ML-DFT-r2SCAN predicts that SrHo7In8Ni28Ir4 [#216] has a G of 64 GPa.
ML-DFT-r2SCAN gives Ca4CuNi2AuCN [#123] a G of 41.6 GPa.
ML-DFT-r2SCAN gives Ca2InNb3O10 [#31] a G of 46.9 GPa.
ML-DFT-r2SCAN gives Ca5Ce5Sb2Pt4 [#191] a G of 26.6 GPa.
ML-DFT-r2SCAN gives BiRhTi4Sn14O40 [#2] a G of 98 GPa.
ML-DFT-r2SCAN gives TiCuAs [#62] a G of 63 GPa.
ML-r2SCAN+rVV10 gives SrCaO2 [#62] a G of 55 GPa.
ML-r2SCAN+rVV10 gives K3Cu3Nb2Se8 [#15] a G of 10.1 GPa.
ML-r2SCAN+U gives KV2O4(SeO3) [Pnma] a G of 23.3 GPa.
ML-r2SCAN+U predicts that RbMnF4·H2O [#15] has a G of 12.5 GPa.
ML-DFT-r2SCAN gives BaCa4La3Ga4Pt4 [#187] a G of 15.4 GPa.
ML-r2SCAN+U gives Au3OF7 [#20] a G of 13.7 GPa.
ML-DFT-r2SCAN gives Fe5In6 [#71] a G of 40.5 GPa.
ML-r2SCAN+rVV10 predicts that Ta2Mn6Ni5Te13 [P21/m] has a G of 18.7 GPa.
ML-DFT-r2SCAN predicts that AmSc2Fe12P9 [#115] has a G of 90 GPa.
ML-r2SCAN+rVV10 predicts that AgPdTe4 [#12] has a G of 23.7 GPa.
ML-DFT-PBEsol predicts that ThZr2Nb6Ge3Bi3 [#63] has a G of 57 GPa.
ML-r2SCAN+rVV10 predicts that Ca12GeSe10S3 [P63] has a G of 34.9 GPa.
ML-r2SCAN+U predicts that In7GaV8O28 [#5] has a G of 46.0 GPa.
ML-DFT-r2SCAN gives RhPtCu2IrAl3 [#147] a G of 72 GPa.
ML-DFT-PBEsol gives TlMgIO6 [#122] a G of 43.8 GPa.
ML-DFT-r2SCAN predicts that Rb3Ta4Rh2O12 [#166] has a G of 89 GPa.
ML-DFT-r2SCAN gives Sc2TaRu [#123] a G of 54 GPa.
ML-DFT-r2SCAN predicts that MgAuZnAl [F-43m] has a G of 20.3 GPa.
ML-DFT-r2SCAN gives K3Ca2F7 [#136] a G of 19.8 GPa.
ML-DFT-r2SCAN predicts that CuAlSnSe4 [I-4] has a G of 22.6 GPa.
ML-DFT-r2SCAN predicts that La2Tb2NiSnO9 [#15] has a G of 68 GPa.
ML-DFT-r2SCAN predicts that Zr2Sn [#194] has a G of 58 GPa.
ML-DFT-r2SCAN gives Y2HfIn6B2Rh11 [P-3m1] a G of 63 GPa.
ML-DFT-r2SCAN gives Sr3Tc2O7 [Cmcm] a G of 76 GPa.
ML-r2SCAN+rVV10 gives CsHf2Te3S [R-3m] a G of 18.1 GPa.
ML-DFT-r2SCAN gives H15C13N2O5 [P-1] a G of 6.2 GPa.